Estimates from a network trained on simulations for possibly hypothetical materials (not first-principles results):

[ML-r²SCAN] beryllium silicon nitride (Pna2_1) (remark: without LO-TO splitting): top optical phonon = 975 cm-1
[ML-r²SCAN+rVV10] Tl2SrTe4 (Cccm) (remark: without LO-TO splitting): top optical phonon = 157 cm-1